{"compound": "Ba4Sr4GeSb2As8", "space_group": "P21/c", "method": "ML-r2SCAN and r2SCAN+rVV10", "high-frequency dielectric constant": 9.8}
{"compound": "Li2ZnGeS4", "space_group": "Pmn21", "method": "ML-r2SCAN", "electronic contribution to the dielectric constant from r2SCAN": 4.59}
{"compound": "Ba3SiAsO7", "space_group": "P63", "method": "ML-r2SCAN", "electronic contribution to the dielectric constant from r2SCAN": 3.28}
{"compound": "NaLi3WO5", "space_group": "P-1", "method": "ML-HSE06", "high-frequency dielectric constant": 3.25}
{"compound": "ScAl7As8", "space_group": "P3m1", "method": "ML-HSE06", "high-frequency dielectric constant": 8.2}
{"compound": "Mg3CdS4", "space_group": "P-43m", "method": "ML-HSE06", "high-frequency dielectric constant": 4.08}
{"compound": "Na2SrZnAs2", "space_group": "Pmc21", "method": "ML-r2SCAN", "electronic contribution to the dielectric constant from r2SCAN": 9.2}
{"compound": "Ba2CaMgSi2Se8", "space_group": "P21/m", "method": "ML-r2SCAN", "electronic contribution to the dielectric constant from r2SCAN": 5.38}
{"compound": "MgSb2F12", "space_group": "P-1", "method": "ML-r2SCAN and r2SCAN+rVV10", "high-frequency dielectric constant": 2.11}
{"compound": "Ca2PbS3", "space_group": "Cmcm", "method": "ML-r2SCAN and r2SCAN+rVV10", "high-frequency dielectric constant": 7.11}
{"compound": "Zn2TeSe", "space_group": "R3m", "method": "ML-r2SCAN and r2SCAN+rVV10", "high-frequency dielectric constant": 7.17}
{"compound": "Rb2CuBr5", "space_group": "I4mm", "method": "ML-HSE06", "high-frequency dielectric constant": 6.57}
{"compound": "SrAuOI", "space_group": "Pmc21", "method": "ML-HSEsol", "high-frequency dielectric constant": 4.27}
{"compound": "Li2SrCa2Ge2S4Se2", "space_group": "R-3m", "method": "ML-r2SCAN", "high-frequency dielectric constant": 6.77}
{"compound": "NaCaVSiO6", "space_group": "P21", "method": "ML-r2SCAN", "high-frequency dielectric constant": 4.98}
{"compound": "MgZnSi2As4", "space_group": "I-4", "method": "ML-HSE06", "high-frequency dielectric constant": 9.5}
{"compound": "BaTiSi3O9", "space_group": "P-6c2", "method": "ML-HSE06", "high-frequency dielectric constant": 2.98}
{"compound": "YMg2TaO6", "space_group": "Pc", "method": "ML-r2SCANh", "high-frequency dielectric constant": 3.77}
{"compound": "K2ZnV2O7", "space_group": "C2/c", "method": "ML-HSE06", "high-frequency dielectric constant": 2.94}
{"compound": "Ra2CaBe6P6", "space_group": "P3", "method": "ML-r2SCAN", "electronic contribution to the dielectric constant from r2SCAN": 8.7}
{"compound": "HfSc3CdMo3N11", "space_group": "C2/c", "method": "ML-HSE06", "high-frequency dielectric constant": 7.48}
{"compound": "MgCoFe4O8", "space_group": "Imm2", "method": "ML-r2SCAN+U and HSE06", "high-frequency dielectric constant": 4.86}
{"compound": "Li3Cu4Ag2P3Se12", "space_group": "I-4", "method": "ML-r2SCAN", "electronic contribution to the dielectric constant from r2SCAN": 8.2}
{"compound": "Yb4PdAu3F24", "space_group": "P2/c", "method": "ML-HSE06", "high-frequency dielectric constant": 2.65}
{"compound": "Fe3N3H2", "space_group": "P1", "method": "ML-r2SCAN", "high-frequency dielectric constant": 11.3}
{"compound": "Si2TeO6", "space_group": "Pbcn", "method": "ML-HSE06", "high-frequency dielectric constant": 3.35}
{"compound": "Ti3Fe15Se4O36", "space_group": "P1", "method": "ML-r2SCAN+U and HSE06", "high-frequency dielectric constant": 4.66}
{"compound": "cesium manganese triiodide", "space_group": "P4/mbm", "method": "ML-r2SCAN+U and HSE06", "high-frequency dielectric constant": 3.81}
{"compound": "GeP2O6F2", "space_group": "P-3", "method": "ML-HSE06", "high-frequency dielectric constant": 2.40}
{"compound": "Ba8In8O19", "space_group": "Cm", "method": "ML-HSE06", "high-frequency dielectric constant": 4.04}
{"compound": "Sc3CrO6", "space_group": "R-3", "method": "ML-r2SCAN0", "high-frequency dielectric constant": 3.90}
{"compound": "Ba3PdAl10S20", "space_group": "P21/m", "method": "ML-r2SCAN", "high-frequency dielectric constant": 5.71}